ML estimates for materials that may not exist (not simulated directly).

[ML-r²SCAN+rVV10] ZrSiSe/ML ZrNCl: unrelaxed separation energy per unit area = 0.23 J/m^2
[ML-DD-RSH-CAM] Cu2HgGeS4 [Pmn21], La on Hg's site (remark: further charges may be stable): (0/+) thermodynamic transition level above the valence band edge = 1.63 eV